* interface of AlAs$_{0.0625}$P$_{0.0625}$Sb$_{0.875}$ with InAs (substrate: In$_{0.125}$Al$_{0.875}$Sb(001)): ML-HSE06 with spin–orbit coupling (remark: this method failed a lab check) electron barrier from the first layer into the second -1.31 eV
* Si0.09375Ge0.90625/Si0.125Ge0.875 on InP(001): ML-HSE06 with spin–orbit coupling (remark: this method failed a lab check) electron barrier from the first layer into the second 0.03 eV
* interface of Si with In$_{0.4375}$Ga$_{0.5625}$As (substrate: Ge(110)): ML-HSE06 with spin–orbit coupling (remark: this method failed a lab check) electron barrier from the first layer into the second 0.10 eV
* GaSb/CdSe on InAs(001): ML-HSE06 with spin–orbit coupling (remark: this method failed a lab check) electron barrier from the first layer into the second -0.69 eV
* interface of In$_{0.25}$Al$_{0.75}$P with In$_{0.25}$Al$_{0.75}$As$_{0.125}$Sb$_{0.875}$ (substrate: GaSb(001)): ML-HSE06 with spin–orbit coupling (remark: this method failed a lab check) electron barrier from the first layer into the second 0.84 eV
* interface of GaAs with In$_{0.125}$Ga$_{0.875}$As$_{0.75}$P$_{0.25}$ (substrate: GaAs(001)): ML-HSE06 with spin–orbit coupling (remark: this method failed a lab check) electron barrier from the first layer into the second 0.00 eV
* interface of Mg$_{0.25}$Zn$_{0.75}$Te with In$_{0.8125}$Al$_{0.1875}$As$_{0.125}$P$_{0.5625}$Sb$_{0.3125}$ (substrate: InP(001)): ML-HSE06 with spin–orbit coupling (remark: this method failed a lab check) electron barrier from the first layer into the second -0.93 eV
* interface of Zn$_{0.1875}$Cd$_{0.8125}$Se with InP (substrate: InP(001)): ML-HSE06 with spin–orbit coupling (remark: this method failed a lab check) electron barrier from the first layer into the second 0.23 eV
* Al0.9375Ga0.0625Sb/AlAs0.1875Sb0.8125 on InP(001): ML-HSE06 with spin–orbit coupling (remark: this method failed a lab check) electron barrier from the first layer into the second 0.00 eV
* interface of In$_{0.875}$Al$_{0.0625}$Ga$_{0.0625}$As with In$_{0.6875}$Ga$_{0.3125}$As$_{0.5}$Sb$_{0.5}$ (substrate: GaAs(001)): ML-HSE06 with spin–orbit coupling (remark: this method failed a lab check) electron barrier from the first layer into the second 0.24 eV
* interface of GaSb with Al$_{0.375}$Ga$_{0.625}$Sb (substrate: MgS$_{0.0625}$Te$_{0.9375}$(001)): ML-HSE06 with spin–orbit coupling (remark: this method failed a lab check) electron barrier from the first layer into the second 0.33 eV
* interface of In$_{0.5}$Ga$_{0.5}$P with Al$_{0.375}$Ga$_{0.625}$As (substrate: GaAs(001)): ML-HSE06 with spin–orbit coupling (remark: this method failed a lab check) electron barrier from the first layer into the second 0.15 eV
* In0.375Ga0.625As/In0.0625Al0.9375Sb on GaSb(110): ML-HSE06 with spin–orbit coupling (remark: this method failed a lab check) electron barrier from the first layer into the second 1.46 eV
* In0.375Al0.625Sb/In0.6875Ga0.3125Sb on InP(001): ML-HSE06 with spin–orbit coupling (remark: this method failed a lab check) electron barrier from the first layer into the second -0.38 eV
* interface of Ge$_{0.9375}$Sn$_{0.0625}$ with Si$_{0.96875}$Sn$_{0.03125}$ (substrate: Si$_{0.75}$Ge$_{0.25}$(001)): ML-HSE06 with spin–orbit coupling (remark: this method failed a lab check) electron barrier from the first layer into the second -0.43 eV
* interface of In$_{0.0625}$Al$_{0.375}$Ga$_{0.5625}$Sb with AlSb (substrate: GaSb(001)): ML-HSE06 with spin–orbit coupling (remark: this method failed a lab check) electron barrier from the first layer into the second 0.12 eV
* In0.5Al0.5As/In0.9375Ga0.0625P on InP(110): ML-HSE06 with spin–orbit coupling (remark: this method failed a lab check) electron barrier from the first layer into the second -0.24 eV
* interface of MgSe with Zn$_{0.5}$Cd$_{0.5}$Se (substrate: InP(001)): ML-HSE06 with spin–orbit coupling (remark: this method failed a lab check) electron barrier from the first layer into the second -0.94 eV
* interface of Hg$_{0.3125}$Mg$_{0.6875}$Te with InSb (substrate: Hg$_{0.625}$Zn$_{0.375}$Te(110)): ML-HSE06 with spin–orbit coupling (remark: this method failed a lab check) electron barrier from the first layer into the second -0.46 eV
* interface of InN with In$_{0.1875}$Ga$_{0.8125}$As$_{0.3125}$P$_{0.6875}$ (substrate: Si(001)): ML-HSE06 with spin–orbit coupling (remark: this method failed a lab check) electron barrier from the first layer into the second 1.05 eV
* interface of Al$_{0.4375}$Ga$_{0.5625}$As with InAs$_{0.25}$P$_{0.75}$ (substrate: In$_{0.4375}$Ga$_{0.5625}$P(001)): ML-HSE06 with spin–orbit coupling (remark: this method failed a lab check) electron barrier from the first layer into the second -0.63 eV
* interface of GaAs$_{0.1875}$P$_{0.8125}$ with In$_{0.0625}$Al$_{0.9375}$As (substrate: GaAs(001)): ML-HSE06 with spin–orbit coupling (remark: this method failed a lab check) electron barrier from the first layer into the second 0.02 eV
* interface of In$_{0.5}$Al$_{0.4375}$Ga$_{0.0625}$As with Al$_{0.5}$Ga$_{0.5}$P$_{0.25}$Sb$_{0.75}$ (substrate: In$_{0.625}$Ga$_{0.375}$As$_{0.375}$P$_{0.625}$(001)): ML-HSE06 with spin–orbit coupling (remark: this method failed a lab check) electron barrier from the first layer into the second 0.37 eV
* Si0.5Ge0.5/Si0.25Ge0.6875Sn0.0625 on Si0.875Ge0.125(001): ML-HSE06 with spin–orbit coupling (remark: this method failed a lab check) electron barrier from the first layer into the second 0.06 eV